Estimated by a model fitted to DFT

theta-Al2O3 (C2/m), Mo on Al's site next to interstitial C
functional: ML-HSE06
remark: shallow levels aren't counted
(2-/1-) thermodynamic transition level above the valence band edge: 5.58 eV

monoclinic HfO2 (P21/c), Mn on Hf's site next to interstitial Cu
functional: ML-HSE06
remark: shallow levels aren't counted
acceptor ionization energy (1-/0): 3.12 eV

gallium(III) nitride (GaN), lithium at an interstitial site paired with substitutional antimony on the gallium site
functional: ML-predicted HSE06
binding energy (Sb_Ga^{••} + Li_i^{•} → (Sb_Ga-Li_i)^{•••}, > 0 is attractive): -0.96 eV

β-Ga2O3 (C2/m), vacancy of Ga next to interstitial O
functional: ML-predicted HSE06
binding energy (Fermi level at the conduction band minimum, > 0 is attractive): -1.01 eV

4H-SiC (P63mc), vanadium (V, which isn't a vacancy) on Si's site next to interstitial Cr
functional: estimated HSE06
remark: shallow levels aren't counted
(2+/3+) thermodynamic transition level above the valence band edge: 0.05 eV